Learned estimates of DFT results (not simulated directly):

At the ML-r2SCAN+U level, GeNb3O6 [R-3] (at 300 K) shows an isotopically pure κ_ph of 4.9 W m-1 K-1.

At the ML-DFT-r2SCAN level, a (010) slab of Bi3NbO7 [Pnma] (from the bulk band edges) shows an ionization energy of 4.69 eV.

At the ML-DFT-HSE06 level, non-crystalline GeSbSe (atomic ratio Ge:Sb:Se = 22:17:61) (remark: a learned potential made the glass) shows an estimated bandgap energy with band tails omitted of 2.11 eV.

At the ML-DFT-HSE06 level, a sulfur monovacancy in K2Cu2Pt3S8 [C2/m] (remark: further charges may be stable) shows a (+/0) thermodynamic transition level above the valence band edge of 0.33 eV.

According to ML-DFT-r2SCAN, largely disordered Ni3Hf/ZrO2 (remark: a learned potential made the glass; this method failed a lab check) has a metal gate effective work function of 3.82 eV.

According to ML-DFT-r2SCAN, HfZr3Ag3Ge3Pd2 [Cmcm] has an estimated band gap E_g of 0.00 eV.

At the ML-r2SCAN on a learned potential's paths level, N(i) migration in BaRhSiN [P4/nmm] (path: the easiest) shows a diffusion barrier of 1.36 eV.

According to ML-DFT-r2SCAN, Co in the Pt matrix (T = 550 K) has a GB segregation free energy of 0.04 eV.